Surrogate-model predictions

HfO2 in Pca21, Mn_Hf-Na_Hf pair; ML-predicted HSE06; reaction energy gain for Mn_Hf(-2) + Na_Hf(-3) → Mn_Hf–Na_Hf(-5) -0.87 eV
cubic Y2O3 in Ia-3, nearest-neighbour configuration of C on the O sublattice and the Zn-on-Y substitution; ML-estimated HSE06; energy lowering upon pairing, C_O(-1) + Zn_Y(-1) → C_O–Zn_Y(-2) 0.69 eV
zinc-blende GaAs in F-43m, Ti occupying one Ga site with Ti at a site normally held by Ga as its nearest neighbour; ML-estimated HSE06; complex binding energy for total charge 0 0.18 eV
cubic BAs in F-43m, Se on As's site next to Si on As's site; estimated HSE06; reaction energy gain for Se_As(+1) + Si_As(-1) → Se_As–Si_As(0) 0.43 eV
germanium, Cl on Ge's site next to interstitial H; ML-estimated HSE06; binding energy (positive if they attract) (Fermi level at mid-gap) 1.84 eV
α-quartz SiO2, substitutional strontium on the silicon sublattice next to a Li_i interstitial; surrogate HSE06; binding energy in the neutral charge state 7.1 eV
In0.5Ga0.5As, with In and Ga in alternate (001) planes (the real alloy is mostly random), complex of a Ca_Ga substitution and Ga at an As site; ML-predicted HSE06; energy released by the reaction Ca_Ga(-1) + Ga_As(+1) + h⁺ → Ca_Ga–Ga_As(+1) 0.75 eV
cubic Sc2O3 in Ia-3, Ag_Sc-V_O complex; ML-predicted HSE06; binding energy of the pair in charge state +2 0.95 eV
wurtzite ZnO, one Na atom in an interstitial position immediately neighbouring the Zr-on-Zn substitution; estimated HSE06; fixed-charge binding energy for Zr_Zn(+2) + Na_i(+1) + 2 e⁻ → Zr_Zn–Na_i(+1) -0.65 eV
hafnon (HfSiO4), Ba on Hf's site next to S on O's site; ML-estimated HSE06; pair binding energy for a Fermi level at the conduction band's bottom -0.05 eV
wurtzite AlN in P63mc, 1NN complex of a single Sn atom replacing Al with the Co interstitial; surrogate HSE06; binding energy (positive if they attract) (Sn_Al(+1) + Co_i(+1) → Sn_Al–Co_i(+2)) -0.58 eV
zinc-blende ZnS in F-43m, Mg on Zn's site next to P on Zn's site; estimated HSE06; equilibrium binding energy at the valence band's top 0.22 eV